Estimates, from a fitted model

For each compound: ML-estimated lattice parameter a [nm]; ML-estimated Debye θ [kelvins]; ML-estimated modulus of rigidity [GPa]
Nd2Sc3Cu9As7 (P-6): 0.90 305 49.0
GeSb4S7 (P-3m1): 0.462 234 20.2
hexagonal MgAlPt intermetallic (P6₃/mmc): 0.521 295 45.0
cubic Yb₃TmFe₂O₈ (ytterbium thulium iron oxide) (Pn3̄m): 0.74 384 59
Ni2ScNbO6 (R3): 0.527 551 80
rhombohedral PbBi₂Mn₄ intermetallic (R3̄m): 0.548 169 22.7
hexagonal TiGeRh (P6₃/mmc): 0.568 357 73
cubic Gd₁.₇₁Sm₀.₂₉Sb₂O₆.₉₄ (Fd3̄m): 1.11 446 78